The following values are all machine-learning estimates of the named functional's results, rather than calculations or measurements. Some random noise has been added.

ML-HSE06 puts the binding energy (positive if they attract) (between neutral defects) for Ru_Zr–H_O in monoclinic ZrO2 (P2_1/c, #14) at about 1.5 eV.
In this work, the pair binding strength (energy by which the neutral pair lies below its separate neutral constituents) for an added Ti atom on top of the layer with Mg on the Mo sublattice as its nearest neighbour in monolayer MoSe₂ at the ML-HSE06 level is about 2.6 eV.
At the ML-HSE06 level, the binding energy of the complex for neutral defects (energy released on pairing) for a pair made of Ag at the Zn position and Ti in an interstitial position in cubic ZnSe is 3.2 eV.
In ML-HSE06, the binding energy (positive if they attract) (between neutral defects) associated with interstitial Fe next to interstitial Ta in ceria (CeO2) (Fm-3m) is 0.91 eV.
Applied to a defect pair of a vacancy on the As sublattice and interstitial Ta in cubic gallium(III) arsenide, ML-HSE06 gives the binding energy of the complex (neutral pair from neutral constituents, isolated defects minus complex) as about 2.58 eV.
For a vacancy of O next to interstitial Cl in monoclinic ZrO2 (P21/c), ML-HSE06 gives the E_bind (neutral pair from neutral constituents, positive = bound) as 7.1 eV.
For the Ti–B complex (Ti_{C}–B_{C}) in diamond (C), the ML-HSE06 binding energy (isolated defects minus complex) for neutral defects is 1.63 eV.
With the ML-HSE06 functional, the pair binding energy (positive means attraction) for neutral pair from neutral constituents for the complex formed by a copper atom occupying a beryllium lattice site and a niobium atom occupying a beryllium lattice site in wurtzite BeO (P6$_3$mc, #186) works out to 7.5 eV.
ML-HSE06 predicts the association energy (positive = bound) for neutral defects for the (Cl_O–O_i) defect complex in cuprite (Cu2O) to be 1.65 eV.
For the E_bind (neutral defects, energy cost of separating the pair) of the B(In)–V(As) complex in CuAu-I ordered InGaAs₂ (P4̄m2, an ordered alloy), ML-HSE06 yields about 0.1 eV.
If you need the complex binding energy (positive = bound) for neutral defects for substitutional gold on the indium site next to the oxygen vacancy in monoclinic IGZO (P2/m, ordered alloy), ML-HSE06 gives 2.8 eV.
In the ML-HSE06 description of a pair made of yttrium-site copper and interstitial carbon (Cu<sub>Y</sub>–C<sub>i</sub>) in C-type yttrium sesquioxide, the E<sub>bind</sub> for neutral defects (energy released on pairing) is about 3.72 eV.
We report the ML-HSE06 binding energy (positive if they attract) (between neutral defects) for the Cr-Li pair (Cr_{Hf}–Li_{i}) in monoclinic HZO (HfZrO4) (Pc, no. 7, alloy in an ordered configuration) as about 4.4 eV.
Our ML-HSE06 estimate of the association energy for neutral pair from neutral constituents (positive means attraction) for a nearest-neighbor Mn_i–Zn_i pair in α-SnO (P4/nmm) is -0.09 eV.
Next is a nearest-neighbor H$_{O}$–B$_{i}$ pair in θ-alumina, where ML-HSE06 puts the binding energy (positive if they attract) (between neutral defects) at 1.2 eV.
Our ML-HSE06 estimate of the complex binding energy for neutral pair from neutral constituents (isolated defects minus complex) for a pair made of interstitial B and a P substitutional on O in alpha-Al2O3 is 6.46 eV.
